Machine-learning estimates, not calculations

| Crystal | Functional | Remark | Work of separation [J/m²] |
|---|---|---|---|
| film of V3Sn(100) (Pm-3n) on TaB2(10-12) (P6/mmm) | ML-predicted r2SCAN+rVV10 | - | 4.06 |
| film of TaB(010) (Cmcm) on ZrSiO4(100) (I4_1/amd) | ML-predicted r2SCAN+rVV10 | this method failed a lab check: work of separation | 2.06 |
| film of Ti6O(0001) (P-31c) on YOF(0001) (R-3m) | ML-predicted r2SCAN+rVV10 | this method failed a lab check: work of separation | 1.09 |
| P21/c LaVO4(010) on I-42d AgAlSe2(110) | ML-predicted r2SCAN+rVV10 | - | 0.97 |
| film of Nb(110) (Im-3m) on AgBr(111) (Fm-3m) | ML-predicted r2SCAN+rVV10 | this method failed a lab check: work of separation | 2.07 |
| Pm-3n Nb3Au(110) on P-6m2 WN(0001) | ML-predicted r2SCAN+rVV10 | - | 5.86 |
| CuPd(110) on top of N-terminated tungsten carbide-type TaN(0001) | ML-predicted r2SCAN+rVV10 | this method has passed no lab check, and failed one on pairs that react | 2.56 |
| film of CsBr(110) (Pm-3m) on Sr4P2O(101) (I4/mmm) | ML-predicted r2SCAN+rVV10 | - | 0.4 |
| Zr(0001) on top of CaO(110) | ML-predicted r2SCAN+rVV10 | this method failed a lab check: a work of adhesion's change between two substrates | 2.18 |
| film of SnO2(110) (P4_2/mnm) on Ca4Sb2O(001) (I4/mmm) | ML-predicted r2SCAN+rVV10 | - | 1.09 |
| film of PtGe(011) (Pnma) on Tm2O2S(01-11) (P-3m1) | ML-predicted r2SCAN+rVV10 | this method failed a lab check: work of separation | 1.1 |
| film of WSi2(110) (I4/mmm) on ScPt3(110) (Pm-3m) | ML-predicted r2SCAN+rVV10 | - | 4.66 |
| film of Mo3Te4(01-12) (R-3) on InP(110) (F-43m) | ML-predicted r2SCAN+rVV10 | this method failed a lab check: work of separation | 0.52 |
| film of FePt(001) (P4/mmm) on SmSI(0001) (R-3m) | ML-predicted r2SCAN+rVV10 | this method failed a lab check: work of separation | 0.85 |
| film of Ag2ZnSnS4(001) (I-42m) on Bi2TeO6(010) (Cmce) | ML-predicted r2SCAN+rVV10 | - | 0.65 |
| P42/mnm Ti2N(210) on Fm-3m K2Se(110) | ML-predicted r2SCAN+rVV10 | this method failed a lab check: work of separation | 1.1 |
| film of TiN(100) (Fm-3m) on CaCO3(10-14) (R-3c) | ML-predicted r2SCAN+rVV10 | this method failed a lab check: work of separation | 0.85 |
| Fd-3m ScNi2(110) on Pnma Pt2Ge3(100) | ML-predicted r2SCAN+rVV10 | - | 3.78 |
| film of In(101) (I4/mmm) on Ta3B2(100) (P4/mbm) | ML-predicted r2SCAN+rVV10 | - | 2.73 |
| film of LuMg(111) (Pm-3m) on HfTe2(0001) (P-3m1) | ML-predicted r2SCAN+rVV10 | - | 1.41 |
| R-3m Sb2Te3(0001) on Pnma Sn2S3(001) | ML-predicted r2SCAN+rVV10 | - | 0.24 |
| CuAu(101) on top of Ni2Si(101) | ML-predicted r2SCAN+rVV10 | this method has passed no lab check, and failed one on pairs that react | 2.96 |
| film of Pd(111) (Fm-3m) on GaAs(111)B (F-43m) | ML-predicted r2SCAN+rVV10 | this method failed a lab check: work of separation | 2.68 |
| Sr(111) on top of Ta-terminated TaB2(0001) | ML-predicted r2SCAN+rVV10 | this method has passed no lab check, and failed one on pairs that react | 1.99 |
| film of LaB6(111) (Pm-3m) on La(0001) (P6_3/mmc) | ML-predicted r2SCAN+rVV10 | - | 2.21 |
| film of V2GaC(0001) (P6_3/mmc) on GeAsSe(001) (Pnna) | ML-predicted r2SCAN+rVV10 | this method failed a lab check: work of separation | 2.49 |
| film of Li(110) (Im-3m) on Zr2InN(0001) (P6_3/mmc) | ML-predicted r2SCAN+rVV10 | - | 2 |
| film of Ca2AsI(0001) (R-3m) on ZrS2(0001) (P-3m1) | ML-predicted r2SCAN+rVV10 | - | 0.17 |
| film of ZrTe3(001) (P2_1/m) on ZrSi2(021) (Cmcm) | ML-predicted r2SCAN+rVV10 | - | 0.64 |
| film of PrH2(111) (Fm-3m) on NbIr(110) (P4/mmm) | ML-predicted r2SCAN+rVV10 | - | 2.73 |
| film of Ni3P(110) (I-4) on V(111) (Im-3m) | ML-predicted r2SCAN+rVV10 | - | 4.4 |
| P63/mmc NiSb(0001) on R3m ZrCl2(0001) | ML-predicted r2SCAN+rVV10 | this method failed a lab check: work of separation | 0.56 |